| Formula | Symmetry | Theory | Result |
|---|---|---|---|
| NaBr(100) (Fm3̄m) on top of ZnSiAs₂(110) (I4̄2d) | - | ML-r²SCAN+rVV10 with HSE06 band edges | electron barrier from ZnSiAs₂ into NaBr 1.28 eV |
| orthorhombic Sr₂Sb₂Se₅ | Ima2 | ML-r²SCAN+rVV10 | estimated lowest direct bandgap 0.59 eV |
| triclinic Sr₁₅ZnTe₈O₄₀ | P1 | ML-r²SCANh | estimated lowest direct bandgap 3.77 eV |
| monoclinic RbTh₃AsI₆Cl₁₂ | P2/c | ML-r²SCAN+rVV10 | splitting between the lowest and second-lowest conduction bands 0.17 eV |